Machine-learning estimates, not calculations

crystal	functional	remark	interfacial work of separation [J/m²]
Pm-3m ScAl3(110) on P-43m Cu3TaTe4(100)	ML-r2SCAN+rVV10	this method failed a lab check: work of separation	1.21
Pa3̄ PtAs₂ (100)/Fd3̄m Si (100) interface	ML-r2SCAN+rVV10	-	2
C2/m TaSb₂ (201̄)/Pnma Cr₃C₂ (001) interface	ML-r2SCAN+rVV10	-	2.65
Fm3̄m Fe₃Si (100)/Cmc2₁ Ca₃Ti₂O₇ (100) interface	ML-r2SCAN+rVV10	this method failed a lab check: work of separation	1.61
Pm3̄n Nb₃Au (111)/R3̄m RbLaSe₂ (0001) interface	ML-r2SCAN+rVV10	this method failed a lab check: work of separation	0.34
Cmcm YGe(001) on Pm-3n V3Sb(110)	ML-r2SCAN+rVV10	-	3.39
I4/mmm Ca₄As₂O (001)/F4̄3m ScAuSn (100) interface	ML-r2SCAN+rVV10	-	1.54
Pm3̄m Cu₃Au (110)/I4/mcm Ni₂B (211) interface	ML-r2SCAN+rVV10	-	3.51
Bi (0001)/scheelite-type CaMoO₄ (112) stack	ML-r2SCAN+rVV10	this method failed a lab check: a work of adhesion's change between two substrates	0.32
I4̄ Ni₃P (101)/Pm3̄m TmAu (111) interface	ML-r2SCAN+rVV10	-	3.13
Pm3̄n V₃Si (111)/P6₃/mmc Be (0001) interface	ML-r2SCAN+rVV10	-	3.62
Im3̄m Ta (100)/F4̄3m InAs (110) interface	ML-r2SCAN+rVV10	this method failed a lab check: work of separation	2.86
I4/mmm Dy₂O₂Te (103)/Cmc2₁ Sr₂Nb₂O₇ (010) interface	ML-r2SCAN+rVV10	-	0.84
I41/amd Sn(110) on P42/nmc Nb4O5(201)	ML-r2SCAN+rVV10	-	1.24
P6₃/mmc Nb₂AlC (0001)/P4/mcc NbTe₄ (111) interface	ML-r2SCAN+rVV10	-	2.89
P63/mmc V2GaC(0001) on Fd-3m YPt2(110)	ML-r2SCAN+rVV10	-	4.15
P6₃/mcm Ti₅Si₃ (101̄0)/Cmc2₁ Rb₂S₃ (010) interface	ML-r2SCAN+rVV10	this method failed a lab check: work of separation	3.3
P6₃/mmc PtSb (101̄0)/Pm3̄m TlBr (110) interface	ML-r2SCAN+rVV10	this method failed a lab check: work of separation	0.4
F-43m AlAs(100) on P4/nmm ThOS(001)	ML-r2SCAN+rVV10	-	1.16
R3̄c AlF₃ (101̄4)/Fm3̄m K₂Te (110) interface	ML-r2SCAN+rVV10	-	0.55
P63/mmc InSe(0001) on R-3m Ba2NF(01-12)	ML-r2SCAN+rVV10	-	0.46
P42/mnm RuO2(101) on Immm V3B4(001)	ML-r2SCAN+rVV10	-	4.39
P-6m2 MoC(11-20) on Pm-3m Sr3BiN(110)	ML-r2SCAN+rVV10	this method failed a lab check: work of separation	1.45
I4/mcm CsN₃ (110)/Pnma YCuS₂ (001) interface	ML-r2SCAN+rVV10	-	0.41
R3̄m Bi₂Te₃ (0001)/Cmme Pb₂OClF (111) interface	ML-r2SCAN+rVV10	-	0.25
Pmmn Cu3Sn(021) on Fm-3m KCl(100)	ML-r2SCAN+rVV10	this method failed a lab check: work of separation	0.38
P3̄m1 NiTe₂ (0001)/R3̄m Ca₂AsI (0001) interface	ML-r2SCAN+rVV10	this method failed a lab check: work of separation	0.16
C2/c Cu6Sn5(001) on I-4 ZnAl2Se4(100)	ML-r2SCAN+rVV10	this method failed a lab check: work of separation	0.46
AgMg (110)/rock salt-type KCl (110) stack	ML-r2SCAN+rVV10	this method failed a lab check: a work of adhesion's change between two substrates	0.37
Cmcm YSi (001)/Pna2₁ MgGeN₂ (100) interface	ML-r2SCAN+rVV10	this method failed a lab check: work of separation	2.4
Fm3̄m Cu (110)/P6/mmm YCu₅ (0001) interface	ML-r2SCAN+rVV10	-	3.32
P2₁/c MoO₂ (101̄)/Pm3̄m BaMoO₃ (111) interface	ML-r2SCAN+rVV10	-	3.16